The numbers that follow are not calculations or measurements: all are machine-learned estimates of what the specified method would give. Some random noise has been added.

In the case of a V$_{\mathrm{Mo}}$-F$_{\mathrm{i}}$ pair in 2H-MoS$_2$ (P6$_3$/mmc, #194), the binding energy (positive if they attract) (between neutral defects) from ML-predicted HSE is about 1.31 eV.
Result for the complex formed by interstitial Sc and interstitial Ag in molybdenite (MoS2) (P63/mmc), ML-predicted HSE level, binding energy E_b (neutral pair from neutral constituents, > 0 is attractive): 0.21 eV.
Property: complex binding energy for neutral pair from neutral constituents (> 0 is attractive); system: the (Cu_i + Sn_Cd) complex in cadmium telluride; ML-predicted HSE value: 0.6 eV.
Going by ML-predicted HSE, the E_b (positive = bound) for neutral defects for a vacancy of P next to interstitial Fe in zinc-blende InP (F-43m) should be 2.05 eV.
The binding energy (positive if they attract) (between neutral defects) that ML-predicted HSE assigns to Bi on the O site next to a Pt interstitial in antiferrodistortive strontium titanium oxide is about 2.6 eV.
In ML-predicted HSE, the binding energy (positive if they attract) (between neutral defects) associated with Au on In's site next to interstitial Ta in InGaZnO4 (P2/m, an ordered alloy) is about 4.9 eV.
Property: neutral-state binding energy; system: arsenic substituting for Mo and an extra hafnium atom on the monolayer side by side in 1L MoS₂; ML-predicted HSE value: 3.5 eV.
The binding energy E_b (> 0 is attractive) for neutral defects obtained with ML-predicted HSE for Zr on Hf's site next to interstitial Cu in monoclinic HfO2 (P21/c) is 0.75 eV.
In the ML-predicted HSE description of the C$_\text{i}$–C$_\text{i}$ pair in cubic GaAs, the binding energy for neutral defects (energy released on pairing) is 3.1 eV.
For the Te-Pt pair (Te_O–Pt_Ge) in rutile GeO2, the ML-predicted HSE binding energy (neutral defects, > 0 is attractive) is 1.40 eV.
